Learned estimates of DFT results for known or invented materials.

[ML-r2SCAN+rVV10] stack of two NbFeTe₃ monolayers (remark: this method failed a lab check): reversible work of separation per unit interface area = 0.336 J/m²
[ML-r2SCAN+rVV10] stack of two Mg₂Cr₂Se₅ monolayers (remark: this method failed a lab check): reversible work of separation per unit interface area = 0.316 J/m²
[ML-r2SCAN+rVV10] bilayer Sr2CuO2Cl2 (remark: this method failed a lab check): reversible work of separation per unit interface area = 0.332 J/m²
[ML-r2SCAN+rVV10] stack of two V₃WSe₈ monolayers (remark: this method failed a lab check): reversible work of separation per unit interface area = 0.354 J/m²
[ML-r2SCAN+rVV10] stack of two TaGeI monolayers (remark: this method failed a lab check): reversible work of separation per unit interface area = 0.315 J/m²
[ML-r2SCAN+rVV10] stack of two NaSnPO₃F(OH) monolayers (remark: this method failed a lab check): reversible work of separation per unit interface area = 0.565 J/m²
[ML-r2SCAN+rVV10] stack of two Cr₂Se₃ monolayers (remark: this method failed a lab check): reversible work of separation per unit interface area = 0.344 J/m²
[ML-r2SCAN+rVV10] stack of two Na₂TeO₃ monolayers (remark: this method failed a lab check): reversible work of separation per unit interface area = 0.327 J/m²
[ML-r2SCAN+rVV10] stack of two ThS₂ monolayers (remark: this method failed a lab check): reversible work of separation per unit interface area = 0.353 J/m²
[ML-r2SCAN+rVV10] stack of two VSSe monolayers (remark: this method failed a lab check): reversible work of separation per unit interface area = 0.353 J/m²
[ML-r2SCAN+rVV10] stack of two Bi₃Te₄ monolayers (remark: this method failed a lab check): reversible work of separation per unit interface area = 0.332 J/m²
[ML-r2SCAN+rVV10] stack of two AlSe monolayers (remark: this method failed a lab check): reversible work of separation per unit interface area = 0.224 J/m²
[ML-r2SCAN+rVV10] stack of two CoSiO₃ monolayers (remark: this method failed a lab check): reversible work of separation per unit interface area = 0.337 J/m²
[ML-r2SCAN+rVV10] stack of two HgCdAsCl monolayers (remark: this method failed a lab check): reversible work of separation per unit interface area = 0.368 J/m²
[ML-r2SCAN+rVV10] bilayer AsSe2 (remark: this method failed a lab check): reversible work of separation per unit interface area = 0.303 J/m²
[ML-r2SCAN+rVV10] bilayer CdSeO3(H2O) (remark: this method failed a lab check): reversible work of separation per unit interface area = 0.256 J/m²